Surrogate-model predictions

1. 4H-silicon carbide, substitutional boron on the carbon site paired with a manganese interstitial defect: ML-predicted HSE06 association energy (B_C′ + Mn_i^•• → (B_C–Mn_i)^•, positive = bound) 1.95 eV
2. monoclinic hafnia in P2_1/c, no. 14, substitutional fluorine on the oxygen site paired with substitutional potassium on the hafnium site: surrogate HSE06 (remark: shallow levels aren't counted) ε(0/−2) − E_v 1.61 eV